formula	space group	theory	interband ε2 (1 eV)
Mg₂Ag₅Pt₅	C2/m, No. 12	ML-r2SCAN	35
HfSc₆TiFe₁₆	R3m, No. 160	ML-r2SCAN	39
HfAu5Ga4	P4/mmm	ML-r2SCAN	51
CaIn₂Ga	P4/mmm, No. 123	ML-r2SCAN	49
BaGa2Ge2	P-3m1	ML-r2SCAN	11
BiCo₃Ni₄O₁₂	Im-3, No. 204	ML-r²SCAN+U	11
Ca11Sn	P6/mmm	ML-r2SCAN	27
Ta₂Nb₄AlGa₂B₂C	Cmm2, No. 35	ML-r2SCAN	31
Sc5YS4	P4132	ML-r2SCAN	31
Ca₂Au₂Mg	C2/m, No. 12	ML-r2SCAN	35
Ag₃Au₁₂Zn	P4/mmm, No. 123	ML-r2SCAN	10
PdMg₃Rh₂	C2/m, No. 12	ML-r2SCAN	27